Estimated by a model fitted to DFT

When substitutional yttrium on the hafnium site next to substitutional arsenic on the hafnium site in m-HfO2 is calculated with ML-estimated hybrid DFT (HSE06), the binding energy (positive if they attract) (As_Hf(-3) + Y_Hf(-1) → As_Hf–Y_Hf(-4)) is -0.44 eV.